Surrogate-model predictions

| compound | system | method | remark | transition level above valence band (+2/0) [eV] |
|---|---|---|---|---|
| θ-Al$_{2}$O$_{3}$ | pair made of interstitial Li and a substitutional Si impurity at the Al site | ML-hybrid DFT (HSE06) | shallow levels aren't counted | 5.24 |